Surrogate-model predictions

surrogate r²SCAN run on Si3N4 [P63/m], Te migration by the vacancy mechanism, β-phase, on N's site, paired with a vacancy of N, charge +2 finished: migration barrier = 5.04 eV
surrogate r²SCAN run on GaN [P63mc], Mn migration by the interstitial mechanism, wurtzite, charge 0 finished: migration barrier = 0.91 eV
ML-predicted r²SCAN run on Cu2O [Pn-3m], Au migration by the interstitial mechanism, cuprite, charge +1 finished: migration barrier = 0.68 eV
estimated r²SCAN run on tetragonal OSn [P4/nmm], H diffusing interstitially, singly negative finished: migration barrier = 0.61 eV
ML-predicted HSE run on rhombohedral LiO3Ta [R3c], Zr diffusing interstitially, doubly positive finished: migration barrier = 2.3 eV
surrogate r²SCAN run on corundum Al2O3 [R-3c], Cr diffusing interstitially, doubly positive finished: migration barrier = 3.62 eV
ML-predicted r²SCAN run on zinc-blende GaSb [F-43m], Zr diffusing interstitially, singly positive finished: migration barrier = 1.59 eV
estimated r²SCAN run on ZnSe [F-43m], Mo migration by the interstitial mechanism, zinc-blende, charge +1 finished: migration barrier = 0.66 eV
surrogate r²SCAN run on Ir [Fm-3m], Pt migration by the vacancy mechanism, fcc, on Ir's site, paired with a vacancy of Ir finished: migration barrier = 2.54 eV
ML-estimated HSE run on wurtzite OZn [P6_3mc], Ti diffusing interstitially, net charge +4 finished: migration barrier = 1.5 eV
estimated r²SCAN run on zinc-blende BN [F-43m], Cu diffusing interstitially, doubly positive finished: migration barrier = 1 eV
ML-estimated HSE run on rock-salt MgO [Fm-3m], Mg-vacancy-assisted migration of Mg-site Ti, singly negative finished: migration barrier = 2.71 eV
ML-estimated r²SCAN run on zinc-blende SZn [F-43m], Zn-vacancy-assisted migration of Zn-site Re, singly negative finished: migration barrier = 1.86 eV
ML-predicted HSE run on zinc-blende AsGa [F-43m], O diffusing interstitially, doubly negative finished: migration barrier = 1.82 eV
ML-estimated r²SCAN run on bixbyite O3Sc2 [Ia-3], Mn diffusing interstitially, triply positive finished: migration barrier = 1.7 eV
ML-estimated HSE run on bixbyite In2O3 [Ia-3], W diffusing interstitially, singly positive finished: migration barrier = 1.49 eV